ML-r2SCAN+rVV10 gives 36.1Al2O3–46.3SiO2–17.7GeO2 glass (mol%) (remark: a learned potential made the glass) a formation energy per atom of -2.87 eV atom⁻¹.
ML-r2SCAN meta-GGA predicts that an amorphous SiO2–HfO2 dielectric stack incorporating a layer of C–Th–O with cation fractions of 75% C and 25% Th (remark: a learned potential made the glass; this method failed a lab check; the HfO2 is largely crystalline) has a ΔVT of -0.581 V.
ML-r2SCAN0 gives HfO4Pt2 (space group P4_2/mbc) an electronic contribution to the dielectric constant of 5.86.
ML-r2SCAN meta-GGA gives NSiTa2Zn (space group P4/mmm) a plasma energy of 5.43 eV.
ML-r2SCAN+D3 predicts that Ge18Te34Se48 glass (remark: a learned potential made the glass) has an estimated electronic gap not counting tail states of 1.32 eV.
ML-r2SCAN meta-GGA predicts that silver(I) selenate (Ag2SeO4) (space group R-3) has a total (electronic + ionic) dielectric constant of 8.8.
ML-r2SCAN+U predicts that CrVF8 (space group P1) has an average electron effective mass of 10.9 m₀.
ML-r2SCAN meta-GGA predicts that Ag2Cr3S8Ta (space group R-3m) has an estimated bandgap of 0.12 eV.
ML-r2SCAN meta-GGA predicts that Be2O3Zn (space group C2/c) has an average linear thermal expansivity at room temperature of 6.3 10⁻⁶/K.
ML-r2SCAN meta-GGA gives a (100) slab of Mn2Nb5Ni13 (space group I4/m) an energy of hydrogen adsorption with the regularized-restored SCAN (r²SCAN) functional of -0.89 eV.
ML-HSE06 hybrid DFT predicts that Bi20InSe9Sn2 (space group P-3m1) has an estimated bandgap of 0.00 eV.
ML-r2SCAN+rVV10 predicts that La55N30Ti15 glass (ρ = 2.698 g/cm³) (remark: a learned potential made the glass) has a formation energy per atom of -0.67 eV atom⁻¹.
ML-r2SCAN+rVV10 predicts that Sb32As38Zr30 glass (remark: a learned potential made the glass) has a Young's modulus of elasticity of 61 GPa.
ML-r2SCAN+rVV10 predicts that Sn(100) on Al-ended Ti3AlC2(0001) (312 MAX structure) (remark: this method failed a lab check) has a separation work of 1.55 J/m².
ML-r2SCAN meta-GGA gives Dy2Si2Ti3 (space group C2/m) a ρ(300 K) of 117 uOhm cm.
ML-r2SCAN meta-GGA gives the Nb–Ni antisite pair in Hf4Mg7Nb4Ni49 (space group I-4m2) (charge: 0) an energy required to interchange two atoms on nearby lattice sites of 1.25 eV.